{"formula": "CaO2", "sg": "Cmcm", "xc": "ML-HSE06", "predicted bandgap energy [eV]": 4.62}
{"formula": "BaBeO2", "sg": "No. 64", "xc": "ML-HSE06", "predicted bandgap energy [eV]": 5.62}